# A fitted model's guesses for possibly hypothetical materials (not calculations)

ML-r2SCAN predicts that K2BaS2O8 [R-3m] has an estimated VBM–CBM gap of 6.66 eV.

ML-r2SCAN gives NaSiC2 [F-43m] (remark: without LO-TO splitting) a highest optical phonon frequency at Γ of 1397 cm-1.